Surrogate-model predictions

{"compound": "α-Al2O3", "system": "As_O substitutional defect next to N on the O sublattice", "method": "ML-predicted HSE06", "energy released by the reaction As_O(+2) + N_O(0) → As_O–N_O(+2) [eV]": 2.42}
{"compound": "HfZrO4", "space_group": "Pc", "system": "nearest-neighbour configuration of the W_Hf substitutional defect and a single Br atom replacing O, an ordered alloy", "method": "ML-predicted HSE06", "remark": "shallow levels aren't counted", "ε(-2/-3) − E_V [eV]": 4.94}
{"compound": "monoclinic ZrO2", "space_group": "P21/c", "system": "complex of a Si atom occupying a Zr site and a Fe_i interstitial", "method": "estimated HSE06", "remark": "shallow levels aren't counted", "thermodynamic charge transition level (0/-1) from the valence band [eV]": 4.69}
{"compound": "3C-SiC", "system": "N at a C site paired with Sb replacing a Si atom", "method": "ML-HSE06", "pair binding energy (N_C(+1) + Sb_Si(+1) + 2 e⁻ → N_C–Sb_Si(0)) [eV]": 0.34}
{"compound": "diamond", "system": "nearest-neighbor pair of an oxygen atom at an interstitial site and fluorine substituting for carbon", "method": "estimated HSE06", "remark": "shallow levels aren't counted", "+1/0 level below the conduction band minimum [eV]": 2.97}
{"compound": "Sc2O3", "system": "Fe(i)^+3, bixbyite", "method": "ML-predicted r2SCAN", "migration barrier [eV]": 1.46}
{"compound": "BeO", "space_group": "P63mc", "system": "Be-site Cu with an adjacent Be vacancy, q = -2, wurtzite", "method": "ML-estimated r2SCAN", "migration enthalpy [eV]": 1.92}
{"compound": "beta-Ga2O3", "space_group": "C2/m", "system": "La on the Ga site beside Ca replacing a Ga atom", "method": "estimated HSE06", "remark": "shallow levels aren't counted", "location of ε(0/-1) above the valence band edge [eV]": 1.03}